Crystal; Space group; Case; Functional; Remark; Result
Zr2Pd on CdSe(000-1); -; -; ML-r2SCAN; -; specific interfacial energy -0.5 J/m2
P63/mmc BN(0001) on C2/m CuAl(10-1); -; -; ML-r2SCAN+rVV10; this method failed a lab check; interfacial work of separation 0.4 J/m2
Ir (001)–ScPO₄ (100) interface; -; -; ML-r2SCAN+rVV10; this method failed a lab check; interfacial work of separation 1.0 J/m2
K₂PaTaO₆(100) slab; #99; from the bulk band edges; ML-r2SCAN; -; IP 4.6 eV
LaAlO₃/KSb₀.₂₅Ta₀.₇₅O₃ interface, coherently strained to (001)-oriented LaAlO₃; -; -; an ML model of a dielectric-dependent hybrid + spin-orbit coupling; this method failed a lab check; conduction band offset ΔE_c (positive if lower in LaAlO₃) -1.6 eV
ZrSi; #62; neutral vacancy on the Si sublattice (V_Si), Si-rich; ML-r2SCAN; -; E_f 3.0 eV
Hf₄CN; #166; -; ML-r2SCAN; -; estimated band gap E_g 0.0 eV
Ba₂ZnSeO₆(111) slab; #225; from the bulk band edges; ML-HSE06; -; IP 5.4 eV
Pt₃Sn (111)–La₂SiO₅ (100) interface; -; -; ML-r2SCAN+rVV10 with HSE06 band edges; -; electron injection barrier 3.4 eV
glassy SiCaBTiOx (Si:Ca:B:Ti = 56:18:17:9); -; -; ML-r2SCAN+rVV10; a learned potential made the glass; mass density (ρ) 2.5 g/cm3
ZrZn₂₂; #227; -; ML-r2SCAN; -; bulk modulus K 99 GPa
glassy ZrGaGeOx (Zr:Ga:Ge = 51:26:23); -; -; ML-r2SCAN+rVV10; a learned potential made the glass; mass density (ρ) 5.1 g/cm3
Rb₂Ag₂Ta₃WO₁₂; #160; -; ML-r2SCAN; -; formation energy -2.4 eV per atom
RaZnTe₂; #140; -; ML-r2SCAN+rVV10; -; formation energy -1.2 eV per atom
Ni₉Ge; #83; -; ML-r2SCAN; -; formation energy -0.1 eV per atom
Ga₀.₁₈₇₅In₀.₈₁₂₅As/AlP₀.₁₂₅As₀.₈₇₅ interface, coherently strained to (110)-oriented ZnSe; -; -; ML-HSE06 + spin-orbit coupling; this method failed a lab check; valence band offset ΔE_v (positive if lower in AlAs₀.₈₇₅P₀.₁₂₅) 0.9 eV
glassy Sn-La-O-N (cation ratio Sn:La = 91:9, N/(N+O) = 0.1); -; -; ML-r2SCAN+rVV10; a learned potential made the glass; ΔE_form -1.8 eV per atom
SrCuGaF6; C2; -; ML-r2SCAN; -; hole effective mass m_h* 28 m₀
Rb₂Ca₆Au₂PbIn₃; #99; -; ML-r2SCAN+rVV10; -; G-modulus 13 GPa
glassy SnGaZrOx (Sn:Ga:Zr = 72:24:4); -; -; ML-r2SCAN with HSE06's shift; "a learned potential made the glass; this method failed a lab check"; estimated E_Tauc 2.5 eV
largely disordered Sr₃Ag deposited on a-HfSiO₄; -; -; ML-r2SCAN; "a learned potential made the glass; this method failed a lab check"; Φ_m,eff 3.6 eV
Na₂LiVO₄; #174; -; ML-HSE06; -; electronic dielectric constant 2.6
In₀.₀₆₂₅Al₀.₃₇₅Ga₀.₅₆₂₅Sb/Ga₀.₉₃₇₅In₀.₀₆₂₅Sb interface, coherently strained to (001)-oriented InAs; -; -; ML-HSE06 + spin-orbit coupling; this method failed a lab check; valence band offset ΔE_v (positive if lower in In₀.₀₆₂₅Ga₀.₉₃₇₅Sb) -0.2 eV
a-Al₀.₇Mg₀.₃O₁.₃₅–GaN interface; -; -; ML-r2SCAN with hybrid band edges; "a learned potential made the glass; this method failed a lab check"; conduction band offset ΔE_c (positive if lower in GaN) 2.2 eV